Surrogate-model predictions

Ti (0001)/polar orthorhombic hafnia-type HfO₂ (100) was studied in ML-estimated r2SCAN+rVV10 (remark: this method failed a lab check: a work of adhesion's change between two substrates), where its work of separation equals 3.08 J/m².
Fm-3m TbAs(100) on Fm-3m Cu(110) was studied in ML-estimated r2SCAN+rVV10, where its work of separation equals 1.88 J/m².
Fm-3m Ca(111) on P4/mbm Ta3B2(111) was studied in ML-estimated r2SCAN+rVV10, where its work of separation equals 2.51 J/m².
Os (0001)/LiF (110) was studied in ML-estimated r2SCAN+rVV10 (remark: this method failed a lab check: a work of adhesion's change between two substrates), where its work of separation equals 0.7 J/m².
Within ML-estimated r2SCAN+rVV10, Fm-3m Co(100) on R-3m Ba3Nb2O8(01-12) (remark: this method failed a lab check: work of separation) is found to have a work of separation of 0.7 J/m².
Within ML-estimated r2SCAN+rVV10, a hexagonal Tb (10-10)/D88 Ti₅Si₃ (10-11) stack is found to have a work of separation of 2.91 J/m².
a body-centered cubic Na (100)/orthorhombic BaCu₂S₂ (100) stack was studied in ML-estimated r2SCAN+rVV10 (remark: this method failed a lab check: work of separation), where its work of separation equals 1.08 J/m².
a cubic Laves phase MgCu₂ (111)/cubic ScAl₃ (100) stack was studied in ML-estimated r2SCAN+rVV10, where its work of separation equals 3.05 J/m².
Within ML-estimated r2SCAN+rVV10, a face-centered cubic Pt (111)/orthorhombic Sn₂S₃ (101) stack (remark: this method failed a lab check: work of separation) is found to have a work of separation of 1.51 J/m².
a tetragonal TiAl (101)/cubic Rb₂O (111) stack was studied in ML-estimated r2SCAN+rVV10 (remark: this method failed a lab check: work of separation), where its work of separation equals 0.48 J/m².
Within ML-estimated r2SCAN+rVV10, a hexagonal ScB₂ (0001)/orthorhombic PdGe (011) stack is found to have a work of separation of 3.05 J/m².
Within ML-estimated r2SCAN+rVV10, an A15 Nb₃Au (110)/polar orthorhombic ZrO₂ (100) stack (remark: this method failed a lab check: work of separation) is found to have a work of separation of 2.58 J/m².
P63/mcm Hf5Si3(10-11) on Fddd TiSi2(111) was studied in ML-estimated r2SCAN+rVV10, where its work of separation equals 3.39 J/m².
Sr(001) on B-ended MgB2(10−14) (aluminium diboride structure) was studied in ML-estimated r2SCAN+rVV10 (remark: this method has passed no lab check, and failed one on pairs that react), where its work of separation equals 1.67 J/m².
Within ML-estimated r2SCAN+rVV10, a hexagonal Nb₂GaC (0001)/L12 ScRh₃ (100) stack is found to have a work of separation of 6.05 J/m².
a monoclinic Ba₂ZnO₃ (001)/rhombohedral RbDyO₂ (10-14) stack was studied in ML-estimated r2SCAN+rVV10, where its work of separation equals 0.82 J/m².
an orthorhombic perovskite BaPbO₃ (100)/orthorhombic GeAsSe (001) stack was studied in ML-estimated r2SCAN+rVV10, where its work of separation equals 0.76 J/m².
a rhombohedral PdCoO₂ (0001)/rhombohedral RbLuSe₂ (0001) stack was studied in ML-estimated r2SCAN+rVV10 (remark: this method failed a lab check: work of separation), where its work of separation equals 1.12 J/m².
a rhombohedral B₁₃C₂ (0001)/D0a Cu₃Al (001) stack was studied in ML-estimated r2SCAN+rVV10, where its work of separation equals 3.19 J/m².
Within ML-estimated r2SCAN+rVV10, an orthorhombic FeAl₆ (001)/CrB-type NiB (111) stack is found to have a work of separation of 2.69 J/m².
Ca (001)/NiGe (210) was studied in ML-estimated r2SCAN+rVV10 (remark: this method has passed no lab check, and failed one on pairs that react), where its work of separation equals 2.25 J/m².
Within ML-estimated r2SCAN+rVV10, a monoclinic Ni₃Sn₄ (001)/tetragonal Ba₄Sb₂O (001) stack (remark: this method failed a lab check: work of separation) is found to have a work of separation of 0.92 J/m².
Within ML-estimated r2SCAN+rVV10, Fm-3m MgO(100) on R-3m RbYS2(0001) is found to have a work of separation of 0.18 J/m².
Within ML-estimated r2SCAN+rVV10, a rock-salt NiO (100)/tetragonal ThOS (001) stack is found to have a work of separation of 0.74 J/m².
P4/nmm HfSiS(001) on Fm-3m Co2FeAl(111) was studied in ML-estimated r2SCAN+rVV10, where its work of separation equals 1.8 J/m².
Fm-3m SnTe(110) on F-43m CdTe(110) was studied in ML-estimated r2SCAN+rVV10, where its work of separation equals 0.58 J/m².
Within ML-estimated r2SCAN+rVV10, P63/mmc Ho(10-10) on P4/mmm CoPt(100) is found to have a work of separation of 4.89 J/m².
Within ML-estimated r2SCAN+rVV10, a cubic C (110)/rhombohedral Ga₂O₃ (10-11) stack is found to have a work of separation of 1.99 J/m².
Within ML-estimated r2SCAN+rVV10, an α-Th (100)/orthorhombic WP₂ (010) stack is found to have a work of separation of 3.05 J/m².
a cubic SrPd₂ (111)/face-centered cubic Pt (111) stack was studied in ML-estimated r2SCAN+rVV10, where its work of separation equals 2.96 J/m².
Within ML-estimated r2SCAN+rVV10, a rhombohedral SbI₃ (0001)/hexagonal Li₃As (10-10) stack is found to have a work of separation of 0.41 J/m².
a face-centered cubic Au (100)/rhombohedral NaErS₂ (10-14) stack was studied in ML-estimated r2SCAN+rVV10 (remark: this method failed a lab check: work of separation), where its work of separation equals 0.96 J/m².